Machine-learning estimates, not calculations

## polar orthorhombic HfO2, N in interstitial configuration with charge -3
ML-r2SCAN results
migration barrier: 1.31 eV

## θ-Al2O3, first-neighbour pair formed by substitutional Zr on the Al site and La substituting for Al
ML-predicted HSE06 results
remark: shallow levels aren't counted
+2/+1 level relative to the VBM: 0.25 eV

## 4H-SiC (space group No. 186), defect pair of a substitutional vanadium impurity at the Si site and a substitutional Be impurity at the C site
ML-HSE06 results
binding energy Eb (energy released on pairing) for Be(C) (q = -2) + vanadium(Si) (q = 0) ⇌ (Be(C)-vanadium(Si)) (q = -2): 0.62 eV

## monoclinic ZrO2, As_O-Cl_O complex
surrogate HSE06 results
binding energy of the +3 complex: 0.36 eV

## silicon, complex of the Na interstitial and a single Mn interstitial at nearest-neighbour separation
ML-predicted HSE06 results
binding energy for E_F pinned at mid-gap: -0.05 eV